Properties predicted by machine learning for known or invented materials:

[ML-r²SCAN+rVV10] titanium nitride (001) on a lithium gallate (100) substrate (remark: this method failed a lab check): W_sep = 1.96 J m-2
[ML-r²SCAN+rVV10] tungsten(110) on an aluminum fluoride (10−10) substrate (remark: this method failed a lab check): W_sep = 0.62 J m-2
[ML-r²SCAN+rVV10] lithium(110) on a lanthanum indate (001) substrate (remark: this method failed a lab check): W_sep = 2.07 J m-2
[ML-r²SCAN+rVV10] molybdenum(110) on a TiAl-terminated Ti3AlN(001) substrate (remark: this method failed a lab check): W_sep = 3.97 J m-2
[ML-r²SCAN+rVV10] Bi(0001) on MoN(10−10) (δ-MoN structure) (remark: this method failed a lab check): W_sep = 0.63 J m-2
[ML-r²SCAN+rVV10] Al3Sc(111) on BaO(001) (rock salt structure) (remark: this method failed a lab check): W_sep = 0.98 J m-2
[ML-r²SCAN+rVV10] gallium(010) on a titanium nitride (110) substrate (remark: this method failed a lab check): W_sep = 2.36 J m-2
[ML-r²SCAN+rVV10] cadmium(0001) on a Ti-terminated titanium diboride (0001) substrate (remark: this method failed a lab check): W_sep = 3.02 J m-2
[ML-r²SCAN+rVV10] AgMg(110) on a rutile-structured silica(110) substrate (remark: this method failed a lab check): W_sep = 1.26 J m-2
[ML-r²SCAN+rVV10] Pd(001) on ScB2(10−11) (aluminium diboride structure) (remark: this method failed a lab check): W_sep = 4.30 J m-2
[ML-r²SCAN+rVV10] iridium(111) on a SrO-terminated strontium titanate (001) substrate (remark: this method failed a lab check): W_sep = 0.90 J m-2
[ML-r²SCAN+rVV10] titanium(0001) on a Si-terminated ruthenium monosilicide (111) substrate (remark: this method failed a lab check): W_sep = 4.49 J m-2